## lithium zinc chromium fluoride (LiZnCrF6) [P-31c, #163]
ML-r2SCAN+U results
remark: without LO-TO splitting
highest phonon wavenumber at q = 0 (without LO–TO splitting): 608 cm-1

## Nd2Cu(SO4)2(TeO3)2 [P-1, #2]
ML-r2SCAN meta-GGA results
remark: without LO-TO splitting
highest phonon wavenumber at q = 0 (without LO–TO splitting): 1182 cm-1

## LiNiCr(PO4)2 [Cm, #8]
ML-r2SCAN+U results
remark: without LO-TO splitting
highest phonon wavenumber at q = 0 (without LO–TO splitting): 1150 cm-1

## barium silver zirconium sulfide (Ba2Ag2ZrS5) [C2/m, #12]
ML-r2SCAN+rVV10 results
remark: without LO-TO splitting
highest phonon wavenumber at q = 0 (without LO–TO splitting): 322 cm-1

## KFe(HPO3)2 [P6_3mc, #186]
ML-r2SCAN+U results
remark: without LO-TO splitting
highest phonon wavenumber at q = 0 (without LO–TO splitting): 2577 cm-1

## ZnGa2GeO6 [R3, #146]
ML-r2SCAN meta-GGA results
remark: without LO-TO splitting
highest phonon wavenumber at q = 0 (without LO–TO splitting): 710 cm-1

## silver yttrium telluride (AgYTe2) [P-3m1, #164]
ML-r2SCAN+rVV10 results
remark: without LO-TO splitting
highest phonon wavenumber at q = 0 (without LO–TO splitting): 169 cm-1

## gadolinium molybdenum oxide (Gd2Mo2O7) [I4_1/a, #88]
ML-r2SCAN+U results
remark: without LO-TO splitting
highest phonon wavenumber at q = 0 (without LO–TO splitting): 722 cm-1

## magnesium chromium oxide (MgCr2O6) [C2/m, #12]
ML-r2SCAN+U results
remark: without LO-TO splitting
highest phonon wavenumber at q = 0 (without LO–TO splitting): 984 cm-1

## intermetallic CaGa [Cmcm, #63]
ML-r2SCAN meta-GGA results
remark: without LO-TO splitting
highest phonon wavenumber at q = 0 (without LO–TO splitting): 209 cm-1

## RbYZnTe3 [Cmcm]
ML-r2SCAN+rVV10 results
remark: without LO-TO splitting
highest phonon wavenumber at q = 0 (without LO–TO splitting): 199 cm-1

## calcium nickel molybdenum oxide (Ca2NiMoO6) [Cmc2_1, #36]
ML-PBEsol+U results
remark: without LO-TO splitting
highest phonon wavenumber at q = 0 (without LO–TO splitting): 847 cm-1

## NaAlSiO4 [I-4, #82]
ML-r2SCAN meta-GGA results
remark: without LO-TO splitting
highest phonon wavenumber at q = 0 (without LO–TO splitting): 1026 cm-1

## Ge2SeTe [Pmc2_1, #26]
ML-r2SCAN+rVV10 results
remark: without LO-TO splitting
highest phonon wavenumber at q = 0 (without LO–TO splitting): 197 cm-1

## Al6FeBH19 [I-4, #82]
ML-r2SCAN+rVV10 results
remark: without LO-TO splitting
highest phonon wavenumber at q = 0 (without LO–TO splitting): 2395 cm-1

## intermetallic Ca2Zn6In [P-3m1, #164]
ML-r2SCAN meta-GGA results
remark: without LO-TO splitting
highest phonon wavenumber at q = 0 (without LO–TO splitting): 198 cm-1